Surrogate-model predictions

estimated DFT (r2SCAN) run on SiC in F-43m, Cr migration by the vacancy mechanism, 3C, on C's site, paired with a vacancy of C, charge +3 finished: migration barrier = 6.3 eV